{"compound": "Li5YSe4", "space_group": "C2/m", "method": "ML-r²SCAN+rVV10", "elastic modulus (E) [GPa]": 61}
{"compound": "VIn3Ge2Ru6", "space_group": "P3m1, no. 156", "method": "ML-r²SCAN", "elastic constant C44 [GPa]": 71.0}
{"compound": "RbTa2In2PdF13", "space_group": "Cm, no. 8", "method": "ML-r²SCAN", "hole effective mass along the c axis [m0]": 3.4}
{"compound": "Pd5Au6Sb", "space_group": "Immm, no. 71", "method": "ML-r²SCAN", "ε2^inter(1 eV)": 42.5}